Estimates from a network trained on simulations for known or invented materials (not calculations)

[ML-r²SCAN+rVV10] TeSeO3 (P21/m): CBM effective mass = 0.99 m0
[ML-r2SCAN] HfSc10TiN6 (C2/m), (111) surface: vacuum work function = 3.18 eV
[ML-r2SCAN] AgNa8Ga2 (R-3m): E_form = -0.01 eV atom⁻¹
[ML-r²SCAN+rVV10 with HSE06 band edges] film of CaSe (100) (Fm-3m) on CaZn2P2 (10-11) (P-3m1): barrier height for holes going from CaSe to CaZn2P2 = -1.24 eV